Estimated by a model fitted to DFT

Formula & Method & Remark & Result \\
\hline
I41md NbP (001) grown on Pm-3m VTc (100) & surrogate r2SCAN+rVV10 & - & ideal work of separation (W_sep) 4.59 J/m^2 \\
C2/m NbAs2(20-1) on Im-3m V(110) & surrogate r2SCAN+rVV10 & - & ideal work of separation (W_sep) 3.87 J/m^2 \\
Al3Sc (111)/V2O5 (001) (shcherbinaite structure) & surrogate r2SCAN+rVV10 & this method failed a lab check: a work of adhesion's change between two substrates & separation work 2.67 J/m^2 \\
Fm-3m Ag(110) on Pm-3m TiRu(111) & surrogate r2SCAN+rVV10 & - & ideal work of separation (W_sep) 2.94 J/m^2 \\
I4/mmm TaNi2 (110) grown on Fm-3m HgF2 (111) & surrogate r2SCAN+rVV10 & this method failed a lab check: work of separation & ideal work of separation (W_sep) 3.23 J/m^2 \\
P63/mmc Ru(10-11) on Pm-3m Ca3PN(100) & surrogate r2SCAN+rVV10 & this method failed a lab check: work of separation & ideal work of separation (W_sep) 2.14 J/m^2 \\
Pnma Nb2C (100) grown on P41212 TeO2 (101) & surrogate r2SCAN+rVV10 & this method failed a lab check: work of separation & ideal work of separation (W_sep) 3.35 J/m^2 \\
Ru (0001)/MoC (10−11) (tungsten carbide structure) & surrogate r2SCAN+rVV10 & this method has passed no lab check, and failed one on pairs that react & separation work 4.66 J/m^2 \\
Cmcm AgCuS (100) grown on P63mc CdS (10-10) & surrogate r2SCAN+rVV10 & - & ideal work of separation (W_sep) 0.68 J/m^2 \\
P63/mmc C (0001) grown on Pm-3n W (110) & surrogate r2SCAN+rVV10 & - & ideal work of separation (W_sep) 1.1 J/m^2 \\
P63/mmc Nb2GaC(0001) on Fd-3m Ge(100) & surrogate r2SCAN+rVV10 & this method failed a lab check: work of separation & ideal work of separation (W_sep) 3.18 J/m^2 \\
Fm-3m Ac (100) grown on P42/mnm IrO2 (101) & surrogate r2SCAN+rVV10 & - & ideal work of separation (W_sep) 4.47 J/m^2 \\
Pm-3m SrTl (110) grown on Cmcm BaPdS2 (010) & surrogate r2SCAN+rVV10 & this method failed a lab check: work of separation & ideal work of separation (W_sep) 1.09 J/m^2 \\
TiAl(101) on MoN(10−10) (δ-MoN structure) & surrogate r2SCAN+rVV10 & this method has passed no lab check, and failed one on pairs that react & separation work 3.42 J/m^2 \\
Cmcm Pd3S(110) on Immm CsS(011) & surrogate r2SCAN+rVV10 & this method failed a lab check: work of separation & ideal work of separation (W_sep) 0.81 J/m^2 \\
P63/mmc TaS2 (0001) grown on P6/mmm YCu5 (0001) & surrogate r2SCAN+rVV10 & - & ideal work of separation (W_sep) 2.22 J/m^2 \\
P-6m2 WC (10-10) grown on Fm-3m Ag (110) & surrogate r2SCAN+rVV10 & - & ideal work of separation (W_sep) 2.41 J/m^2 \\
I-42d ZnSnAs2(100) on I-42d AgAlS2(101) & surrogate r2SCAN+rVV10 & - & ideal work of separation (W_sep) 0.7 J/m^2 \\
I4/mcm Ta2Si(112) on Fm-3m Al(100) & surrogate r2SCAN+rVV10 & - & ideal work of separation (W_sep) 3.33 J/m^2 \\
P63/mmc AlTi4N3 (0001) grown on Pnma YAlO3 (110) & surrogate r2SCAN+rVV10 & this method failed a lab check: work of separation & ideal work of separation (W_sep) 2.31 J/m^2 \\
Fm-3m CdF2 (111) grown on F-43m BeSe (111)A & surrogate r2SCAN+rVV10 & - & ideal work of separation (W_sep) 1.46 J/m^2 \\
I-42d CuInSe2 (110) grown on P-4m2 InGaAs2 (112) [zincblende (110)] & surrogate r2SCAN+rVV10 & - & ideal work of separation (W_sep) 1.25 J/m^2 \\
Pnma SrSnO3 (101) grown on F-43m CdS (100) & surrogate r2SCAN+rVV10 & - & ideal work of separation (W_sep) 1.36 J/m^2 \\
Zr (0001)/MoN (10−10) (δ-MoN structure) & surrogate r2SCAN+rVV10 & this method has passed no lab check, and failed one on pairs that react & separation work 4.18 J/m^2 \\
Al(001) on MoB2(10−14) (rhombohedral MoB2 structure) & surrogate r2SCAN+rVV10 & this method has passed no lab check, and failed one on pairs that react & separation work 2.86 J/m^2 \\
Pmmn Cu3Ge (001) grown on Fm-3m NaH (100) & surrogate r2SCAN+rVV10 & this method failed a lab check: work of separation & ideal work of separation (W_sep) 0.62 J/m^2 \\
P21/c Pd7Se2 (10-1) grown on Pm-3n V3Si (100) & surrogate r2SCAN+rVV10 & - & ideal work of separation (W_sep) 4.24 J/m^2 \\
P4/mbm V3B2 (201) grown on Pm-3m HoTl (100) & surrogate r2SCAN+rVV10 & - & ideal work of separation (W_sep) 3.37 J/m^2 \\
C2/m CoGe(001) on Fm-3m CdF2(111) & surrogate r2SCAN+rVV10 & this method failed a lab check: work of separation & ideal work of separation (W_sep) 1.07 J/m^2 \\
Fm-3m Ir (100) grown on Fm-3m ScB12 (100) & surrogate r2SCAN+rVV10 & - & ideal work of separation (W_sep) 5.54 J/m^2 \\
R-3m TlBiTe2 (0001) grown on I4/mmm Th2N2Te (103) & surrogate r2SCAN+rVV10 & - & ideal work of separation (W_sep) 0.34 J/m^2 \\
Fm-3m VN (100) grown on I-42d MgGeAs2 (100) & surrogate r2SCAN+rVV10 & this method failed a lab check: work of separation & ideal work of separation (W_sep) 1.26 J/m^2 \\